{"formula": "Zr2O", "sg": "#58", "case": "neutral Zr vacancy, zirconium chemical potential at its upper limit", "xc": "ML-r²SCAN", "defect formation energy [eV]": 2.6}
{"formula": "LiSr2IrO6", "sg": "#225", "case": "neutral O vacancy, oxygen chemical potential at its upper limit", "xc": "ML-r²SCAN", "defect formation energy [eV]": 0.8}
{"formula": "GdTaO4", "sg": "#14", "case": "neutral O vacancy, oxygen chemical potential at its upper limit", "xc": "ML-r²SCAN", "defect formation energy [eV]": 6.4}
{"formula": "Y3InSe", "sg": "#62", "case": "neutral Y vacancy, yttrium chemical potential at its upper limit", "xc": "ML-r2SCAN+rVV10", "defect formation energy [eV]": 1.7}